These notes report only estimates from a machine-learned model of what the named methods would give, not calculations or measurements. Some random noise has been added.

The estimated r2SCAN meta-GGA functional places the interfacial segregation energy (energy at the preferred interface site, taking the semiconductor interior as zero) for interstitial manganese at the boundary between Si(110) and a film of Pt2Sn3 (remark: an idealized interface) at about -1.5 eV.
Going by estimated HSE06 hybrid DFT, the interstitial-to-cluster binding energy for the complex formed when an interstitial platinum atom joins the Be3V cluster in Ge (germanium) (remark: all defects neutral) should be 3.72 eV.
Property: pair binding energy (energy cost of separating the pair) for neutral defects; system: the Au<sub>i</sub>–Zn<sub>i</sub> complex in wurtzite BeO; estimated HSE06 hybrid DFT value: 3.2 eV.
In estimated HSE06 hybrid DFT, the binding energy (positive if they attract) (between neutral defects) associated with the Bi<sub>O</sub>-Fe<sub>i</sub> complex in rutile SnO<sub>2</sub> is about -0.1 eV.
Within estimated HSE06 hybrid DFT, the binding energy Eb for neutral pair from neutral constituents (energy cost of separating the pair) for a vacancy of O next to Co on Al's site in theta-Al2O3 (C2/m) comes to about 0.8 eV.
The estimated r²SCAN+rVV10 relaxed separation work for ZnO(10-10) coated with Li(110), with titanium at a dose of 1.4e15 cm^-2 at the boundary (remark: this method failed a lab check: a work of adhesion's change between two substrates) is about 1.6 J m-2.
Using estimated r2SCAN meta-GGA, we find that the film-substrate work of separation (including relaxation, with the impurity remaining on the surface where it is more stable) for the In(101)/Ni2Si(210) interface after the addition of an amount of carbon equivalent to 1/2 ML (remark: not checked against measurements) is 1.38 J m-2.
The estimated HSE06 hybrid DFT data give the binding energy of the complex (neutral pair from neutral constituents, positive = bound) for the complex formed by substitutional Cd and substitutional Hf in elemental silicon as 0.94 eV.
The association energy (neutral defects, energy cost of separating the pair) for the silicon-phosphorus pair (Si_S–P_S) in zinc-blende ZnS, according to estimated HSE06 hybrid DFT, is 0.9 eV.
